Crystal	Space group	System	Functional	Surface energy [J/m²]
Ca2ScUO6	P21/c, No. 14	(001) slab	ML-r2SCAN+U+rVV10	1.40